## CuHgMn2O6 (space group No. 2)
ML-r2SCAN+U results
remark: without LO-TO splitting
maximum zone-center phonon frequency (no LO-TO splitting): 689 1/cm

## Bi3In5S12 (space group No. 12)
ML-r²SCAN results
remark: without LO-TO splitting
maximum zone-center phonon frequency (no LO-TO splitting): 336 1/cm

## Cs2LiTaTe4 (space group No. 70)
ML-r2SCAN+rVV10 results
remark: without LO-TO splitting
maximum zone-center phonon frequency (no LO-TO splitting): 311 1/cm

## NaMgNiF6 (space group No. 33)
ML-r2SCAN+U results
remark: without LO-TO splitting
maximum zone-center phonon frequency (no LO-TO splitting): 622 1/cm

## ScZrSbO6 (space group No. 149)
ML-r2SCANh results
remark: without LO-TO splitting
maximum zone-center phonon frequency (no LO-TO splitting): 724 1/cm

## Be7Si2O11 (space group No. 33)
ML-r²SCAN results
remark: without LO-TO splitting
maximum zone-center phonon frequency (no LO-TO splitting): 1090 1/cm

## CaZnTe2 (space group R-3m)
ML-r2SCAN+rVV10 results
remark: without LO-TO splitting
maximum zone-center phonon frequency (no LO-TO splitting): 221 1/cm

## PTeO4 (space group No. 155)
ML-r2SCAN+rVV10 results
remark: without LO-TO splitting
maximum zone-center phonon frequency (no LO-TO splitting): 1129 1/cm